These calculated values have been blurred a little, so none is exact

compound & space group & case & theory & remark & transition level above valence band (+1/0) [eV] \\
\hline
monoclinic hafnium(IV) oxide & P2$_1$/c, No. 14 & (In$_{\mathrm{Hf}}$ + Si$_{\mathrm{Hf}}$) complex & approximate HSE06 & the host may rearrange around In_Hf–Si_Hf(+1) & 0.56 \\